| Formula | Functional | Remark | Unrelaxed work of separation [J/m2] |
|---|---|---|---|
| crystalline Ta₃MoN₄–amorphous ZrO₂ interface | ML-DFT (r2SCAN) | a learned potential made the glass | 1.45 |
| Ni₃Bi–amorphous Al₂O₃ interface | ML-DFT (r2SCAN) | a learned potential made the glass | 0.21 |
| crystalline Al₃Y–amorphous HfO₂ interface | ML-DFT (r2SCAN) | a learned potential made the glass | 2.29 |
| Be₃Bi–amorphous ZrO₂ interface | ML-DFT (r2SCAN) | a learned potential made the glass | 2.12 |
| NiNb–amorphous Al₂O₃ interface | ML-DFT (r2SCAN) | a learned potential made the glass | 2.23 |
| Sn₃Mg–amorphous SiO₂ interface | ML-DFT (r2SCAN) | a learned potential made the glass | 0.50 |
| crystalline W₃Nb–amorphous HfO₂ interface, with 2 O/nm² at the interface | ML-DFT (r2SCAN) | a learned potential made the glass | 3.23 |
| crystalline WTaN₂–amorphous HfO₂ interface | ML-DFT (r2SCAN) | a learned potential made the glass | 1.37 |
| Au3Zn on amorphous SiO2 | ML-DFT (r2SCAN) | a learned potential made the glass | 0.18 |
| Rh3Ta on amorphous HfO2 with 2 O/nm² between them | ML-DFT (r2SCAN) | a learned potential made the glass | 2.81 |
| Ni₃Ru–amorphous HfSiO₄ interface | ML-DFT (r2SCAN) | a learned potential made the glass | 1.10 |
| crystalline Mo₃W–amorphous Al₂O₃ interface, with 4.5 O/nm² at the interface | ML-DFT (r2SCAN) | a learned potential made the glass | 1.92 |
| crystalline Al₃MoN₄–amorphous HfSiO₄ interface | ML-DFT (r2SCAN) | a learned potential made the glass | 1.75 |
| TiSi–amorphous ZrO₂ interface | ML-DFT (r2SCAN) | a learned potential made the glass | 2.46 |
| crystalline Hf₃Pd–amorphous Al₂O₃ interface | ML-DFT (r2SCAN) | a learned potential made the glass | 3.95 |
| crystalline Os₃Tc–amorphous ZrO₂ interface | ML-DFT (r2SCAN) | a learned potential made the glass | 1.98 |